Values estimated by a neural network for materials that may not exist (not first-principles results)

At the ML-r2SCAN+rVV10 level, the YF3(001)/Ag(001) interface (remark: this method failed a lab check) shows an interfacial work of separation of 0.55 J/m2.